Properties predicted by machine learning for possibly hypothetical materials (not first-principles results):

[ML-r2SCAN] pyrochlore Tc2Bi2O7: A^U = 0.035
[ML-r2SCAN] AgPtScY [No. 160]: A^U = 0.32
[ML-r2SCAN] Nb9Ta7 [No. 221]: A^U = 0.207
[ML-r²SCAN+rVV10] Pb4O2SCl2 [C2/m]: A^U = 2.15
[ML-r2SCAN] Cr2GdRbTe7S [No. 63]: A^U = 0.94
[ML-r²SCAN+rVV10] MgY3Se4 [Cmmm]: A^U = 1.85
[ML-r2SCAN] RuGaMnSc2 [No. 123]: A^U = 0.50
[ML-r2SCAN] Ga3Pd2Hf2 [No. 12]: A^U = 0.36
[ML-r²SCAN+U] Mn4Mg3RaO12 [No. 187]: A^U = 0.44
[ML-r2SCAN] Zn5Mg4Ca [No. 123]: A^U = 3.2
[ML-r2SCAN] SnAl2Ru4Si [No. 123]: A^U = 0.054
[ML-r2SCAN] CuPtY [No. 215]: A^U = 0.83
[ML-r2SCAN] Ru8Ta3Ti [No. 156]: A^U = 0.226
[ML-r2SCAN] SnAgCu2 [No. 225]: A^U = 8.2
[ML-r2SCAN] W4Mo4Ga7La4C4O [No. 156]: A^U = 0.130
[ML-r²SCAN+U] Sn3PuLa4O14 [No. 21]: A^U = 0.071
[ML-r2SCAN] Ga3RhLa3 [No. 12]: A^U = 1.23
[ML-r2SCAN] IrGa3 [P-6m2]: A^U = 1.38
[ML-r²SCAN+U] YCrMoO6 [P-31c]: A^U = 0.68
[ML-r2SCAN] Ta2ULa3CsO13 [No. 14]: A^U = 1.23
[ML-r2SCAN] AuCr3Cu2Te8 [No. 166]: A^U = 0.122
[ML-r2SCAN] CsAu2Bi2 [P21/m]: A^U = 0.62
[ML-r2SCAN] Pd3NiMn2Ta [No. 72]: A^U = 0.98
[ML-r²SCAN+rVV10] Pb15H10NaCl5O4 [P21]: A^U = 0.83